Estimates, from a fitted model

# ML-estimated linear thermal expansion coefficient [ppm/K]; ML-estimated highest Γ-point phonon frequency [cm⁻¹]; ML-estimated point of fusion [K]; ML-estimated volume per atom [Å^3]
In6PbSe10 (P3221): 12.7, 230, 1100, 28.3
Mg2.45Cd0.55Sb2: 20.4, 230, 1200, 26.4
Dy2F4O8Se2Sr: 14.6, 910, 1200, 14.31
Al1.044Ni0.904Pt0.0466Ir0.0014 (Pm-3m): 13.4, 350, 1800, 12.26
Ir0.67Co0.33O2: 6.0, 760, 1600, 10.44
Cl18Os3P2: 27.0, 570, 430, 26.0
LiAlS2: 9.0, 470, 1500, 19.69
Fe3Na2O13Se3: 15.5, 910, 1000, 13.19
BaK0.96Cs0.04F2.8O0.1: 25.1, 380, 1300, 20.4
CeFO3Tl: 11.0, 620, 1500, 13.93
PrP2BrO9 (Pbcm): 18.3, 1200, 980, 14.15
Mg3P2N2O11: 13.7, 1700, 970, 11.67
CHf2O: 7.6, 610, 3200, 12.08
Hf0.8Ba0.2C0.82: 7.0, 650, 3100, 15.36
RuTi2O6: 6.9, 770, 1800, 10.56
H3O5RbS: 31.3, 2800, 570, 12.89
Si2C (disilicon carbide): 3.3, 800, 2100, 12.48
Fe1.2Mn0.8N0.658C0.262: 13.1, 850, 1500, 10.13
CeCo2O7Ti: 8.1, 730, 1800, 10.65
FeO4Se: 12.4, 940, 960, 13.06
AsHf5Mg3: 10.9, 330, 1700, 21.1
Cr0.5Ta0.5C0.98: 8.1, 720, 2700, 9.88
Ca3S4: 14.0, 390, 1500, 23.1